# Estimates from a network trained on simulations for real and hypothetical materials (not first-principles results)

When SrBe(CN2)2 (Pbca) (300 K) is calculated with ML-DFT-r2SCAN, the lattice thermal conductivity κ_pure of isotopically pure material is 2.40 W m⁻¹ K⁻¹.

We ran ML-HSE06 + spin-orbit coupling on the interface of ZnSe with AlGaP (81.25% Al) on MgS0.5Se0.5(001) (remark: this method failed a lab check) and found that its conduction band offset (Al0.8125Ga0.1875P relative to ZnSe) is -0.17 eV.

When the LiBr(100)/AcCl3(10-10) interface is calculated with ML-r2SCAN+rVV10 with HSE06 band edges, the valence band offset (LiBr relative to AcCl3) is 1.29 eV.

We ran ML-r2SCAN with HSE06 band edges on Zr5Te4 on AlGaN2(10-10) (remark: this method failed a lab check) and found that its φBn is 1.44 eV.

When amorphous Si55Hf25Mo20 oxynitride with 28% N is calculated with ML-r2SCAN+rVV10 (remark: a learned potential made the glass), the energy of formation is -2.47 eV per atom.

When Au incorporated on the Al sublattice in AlS (Pnnm) is calculated with an ML model of the study of a defect (r2SCAN, against HSE06's band edges) (remark: further charges may be stable), the defect formation energy at mid-gap under the most favorable growth conditions is 1.94 eV.

We ran ML-DFT-HSE06 on Ti2TeS6 (Pbcn) and found that its high-frequency relative permittivity is 12.1.

We ran ML-DFT-r2SCAN on a neutral missing O atom in GeTa(PO4)3 (R3c) (under oxygen-rich conditions) and found that its ΔEf is 4.34 eV.

When GePt2O6 (Cc) (300 K) is calculated with ML-DFT-r2SCAN, the lattice thermal conductivity κ_pure of isotopically pure material is 42 W m⁻¹ K⁻¹.

We ran ML-PBE0 on Si incorporated on the Al sublattice in LaAlO3 (R-3c) (remark: further charges may be stable) and found that its (+/0) charge transition level above the VBM is 5.67 eV.

When SrPdZn2Ga (Imm2) is calculated with ML-r2SCAN+rVV10, the B0 is 70 GPa.

When SrPtH3 (Im-3m) is calculated with ML-r2SCAN0 (remark: without LO-TO splitting), the top zone-centre optical mode is 1825 1/cm.

We ran ML-r2SCAN+rVV10 with HSE06 band edges on P213 FeSi(110) on P-3m1 TiS2(0001) and found that its valence band offset (FeSi relative to TiS2) is -0.36 eV.

When Y4Au3As (Pmm2) is calculated with ML-DFT-r2SCAN, the estimated energy band gap is 0.00 eV.

When melt-quenched amorphous SiO2–K2O–P2O5 (71.8 mol% SiO2, 15.4 mol% K2O, 12.8 mol% P2O5) is calculated with ML-r2SCAN+rVV10 (remark: a learned potential made the glass), the elastic modulus (E) is 38.0 GPa.

When TaPt3 on InAlP2(001) is calculated with ML-DFT-r2SCAN, the interface energy per unit area is 0.83 J/m^2.